ML estimates for real and hypothetical materials (not first-principles results).

ML-r²SCAN predicts that V6IrC3N2 (space group P2_1, No. 4) has a room-temperature resistivity of 56 μΩ-cm.
ML-PBEsol gives Pd2CuAl3 (space group P-3m1, No. 164) a room-temperature resistivity of 7 μΩ-cm.
ML-PBEsol + spin-orbit coupling predicts that BiZn2Sb2 (space group P-3m1) has a room-temperature resistivity of 40 μΩ-cm.
ML-PBEsol gives TiNb2C2 (space group R-3m) a room-temperature resistivity of 17 μΩ-cm.
ML-r²SCAN gives V2CAl (space group P6_3/mmc, No. 194) a room-temperature resistivity of 18 μΩ-cm.
ML-PBEsol predicts that Zr3Nb3B4P8 (space group P422) has a room-temperature resistivity of 32 μΩ-cm.
ML-r²SCAN predicts that Ti7Mn8Ga (space group R3m, No. 160) has a room-temperature resistivity of 71 μΩ-cm.
ML-PBEsol predicts that Fr2RbZnF6 (space group Fm-3m, No. 225) has a room-temperature resistivity of 97 μΩ-cm.